## monoclinic thorium monocarbide (space group C2/m, no. 12)
ML-PBEsol with spin–orbit coupling results
room-temperature resistivity: 68 micro-ohm cm

## tetragonal Zr$_3$P (space group P4$_2$/n, no. 86)
ML-GGA-PBEsol results
room-temperature resistivity: 194 micro-ohm cm

## cubic Ca$_2$Sc (space group Fd$\bar{3}$m, no. 227)
ML-GGA-PBEsol results
room-temperature resistivity: 39.0 micro-ohm cm

## tetragonal aluminum diboride (space group I4$_1$/amd, no. 141)
ML-r²SCAN results
room-temperature resistivity: 5.0 micro-ohm cm

## Mg3Nb2PdPt5Rh7 (space group Pm-3m)
ML-r²SCAN results
room-temperature resistivity: 20.7 micro-ohm cm

## hexagonal SIn$_2$ (space group P6$_3$/mmc, no. 194)
ML-PBEsol with spin–orbit coupling results
room-temperature resistivity: 51 micro-ohm cm

## triclinic Cu$_4$Ga$_6$Cd$_4$Se$_{17}$ (space group P1, no. 1)
ML-r²SCAN results
room-temperature resistivity: 82 micro-ohm cm

## hexagonal Pt$_3$Ca$_7$ (space group P6$_3$mc, no. 186)
ML-r²SCAN results
room-temperature resistivity: 43.6 micro-ohm cm

## rhombohedral PtCoN$_2$ (space group R$\bar{3}$m, no. 166)
ML-r²SCAN results
room-temperature resistivity: 13.7 micro-ohm cm

## orthorhombic Lu$_4$Sb$_3$Se (space group Cmmm, no. 65)
ML-r²SCAN results
room-temperature resistivity: 21.3 micro-ohm cm

## hexagonal TaTl$_3$Se$_2$ (space group P6$_3$/mmc, no. 194)
ML-r²SCAN results
room-temperature resistivity: 93 micro-ohm cm

## tetragonal Au$_2$Pd$_5$Ir$_3$Ag$_2$Zn$_3$La$_{10}$ (space group P4/mmm, no. 123)
ML-r²SCAN results
room-temperature resistivity: 52 micro-ohm cm